Surrogate-model predictions

[ML-estimated r2SCAN+rVV10] hexagonal MoTe2(0001) covered by tetragonal AgGaSe2(103): W_sep = 0.25 J/m²
[ML-estimated r2SCAN+rVV10] orthorhombic CaBr2(010) covered by tetragonal Cu2CdSiTe4(001): W_sep = 0.26 J/m²
[ML-estimated r2SCAN+rVV10] orthorhombic Cu3Sn(021) covered by orthorhombic FeB(001): W_sep = 2.45 J/m²
[ML-estimated r2SCAN+rVV10] delafossite PtCoO2(0001) covered by TiSi2(111) (Fddd): W_sep = 5.61 J/m²
[ML-estimated r2SCAN+rVV10] trigonal BaMg2Bi2(10-11) covered by cubic ZrRu(110) (remark: this method failed a lab check: work of separation): W_sep = 1.65 J/m²
[ML-estimated r2SCAN+rVV10] P42/ncm AuI(001) on Ibam Ba2ZnAs2(010): W_sep = 0.41 J/m²
[ML-estimated r2SCAN+rVV10] TaN(10-11) (P-6m2) covered by hexagonal WB2(0001): W_sep = 4.88 J/m²
[ML-estimated r2SCAN+rVV10] α-CdP2(100) covered by β-WP2(010) (remark: this method failed a lab check: work of separation): W_sep = 1.04 J/m²
[ML-estimated r2SCAN+rVV10] Pm-3m Ba3SnO(100) on P21/c Ca3WO6(010) (remark: this method failed a lab check: work of separation): W_sep = 1.23 J/m²
[ML-estimated r2SCAN+rVV10] P4/mcc NbTe4(110) on Pm-3m TiRe(110): W_sep = 2.58 J/m²
[ML-estimated r2SCAN+rVV10] antiperovskite Sr3BiN(110) covered by fluorite CaF2(110): W_sep = 0.75 J/m²
[ML-estimated r2SCAN+rVV10] rhombohedral RbLaS2(10-14) covered by CsCl-type HoHg(111) (remark: this method failed a lab check: work of separation): W_sep = 1.1 J/m²
[ML-estimated r2SCAN+rVV10] Fm-3m NbN(100) on R-3m CuGaO2(01-12) (remark: this method failed a lab check: work of separation): W_sep = 1.85 J/m²
[ML-estimated r2SCAN+rVV10] I4/mmm TaNi2(110) on P4/mbm Nb3B2(100): W_sep = 4.96 J/m²
[ML-estimated r2SCAN+rVV10] cubic Pd3Sn(111) covered by tetragonal TiAl(101): W_sep = 3.85 J/m²
[ML-estimated r2SCAN+rVV10] Fm-3m TiC(100) on P4132 Mo3Al2C(100): W_sep = 3.44 J/m²